Approximate values: calculated results with some random noise added.

With approximate HSE06, the binding energy (positive if they attract) (between neutral defects) for the C-F pair (C(N)–Fᵢ) in Ga1 N1 (remark: C_N–F_i can rearrange into a lower defect; F_i can rearrange into a lower defect) is about 2.26 eV.
The binding energy (positive if they attract) (between neutral defects) that approximate HSE06 assigns to the Mg-S pair (Mg(Zn)–S(O)) in O1 Zn1 is about 0.0 eV.
For the Zn-vacancy pair (Zn(Al)–Vac(Al)) in Al1 N1 (remark: Zn_Al–v_Al can rearrange into a lower defect; v_Al can rearrange into a lower defect), the binding energy (positive if they attract) (between neutral defects) at the approximate HSE06 level of theory is 0.3 eV.
This section concerns P on C's site next to interstitial C in 4H-SiC (P63mc) (remark: P_C–C_i(0) is lower with its parts further apart), whose binding energy (positive if they attract) (between neutral defects) in approximate HSE06 is about 1.4 eV.
Question: For N on As's site next to interstitial Li in zinc-blende GaAs (F-43m), what is the binding energy (positive if they attract) (between neutral defects) in approximate HSE06? Answer: about 0.24 eV.
If you need the binding energy (positive if they attract) (between neutral defects) for N on As's site next to interstitial H in zinc-blende GaAs (F-43m), approximate HSE06 gives about 1.8 eV.
For the binding energy (positive if they attract) (between neutral defects) for the Zr-vacancy pair (Zr(In)–Vac(O)) in c-In₂O₃, the approximate HSE06 value is about -0.85 eV.
Within the approximate HSE06 approximation, the binding energy (positive if they attract) (between neutral defects) for C on S's site next to P on S's site in 2H-MoS2 (P63/mmc) takes the value about 0.8 eV.
Turning to S on O's site next to Si on Ga's site in beta-Ga2O3 (C2/m), the approximate HSE06 binding energy (positive if they attract) (between neutral defects) amounts to -0.44 eV.
Turning to the Zn-Zr pair (Zn(Al)–Zr(Al)) in sapphire (Al₂O₃), the approximate HSE06 binding energy (positive if they attract) (between neutral defects) amounts to 6.0 eV.
Checked the approximate HSE06 binding energy (positive if they attract) (between neutral defects) for Al on Si's site next to C on O's site in α-quartz SiO2 (P3221) (remark: Al_Si–C_O(0) has rearranged away from the named sites) and got about 2.2 eV.
Using approximate HSE06, we find that the binding energy (positive if they attract) (between neutral defects) for the Sb–vacancy pair (E center) (Sb(Ge)–Vac(Ge)) in Ge is 1.52 eV.
The short answer is that the approximate HSE06 binding energy (positive if they attract) (between neutral defects) for the N-Re pair (N(S)–Re(Mo)) in 2H-MoS₂ (remark: the donor level of Re_Mo is probably too deep) is about 0.76 eV.
Result for the Fe-Li pair (Fe(Ga)–Liᵢ) in β-Ga₂O₃, approximate HSE06 level, binding energy (positive if they attract) (between neutral defects): about 1.55 eV.
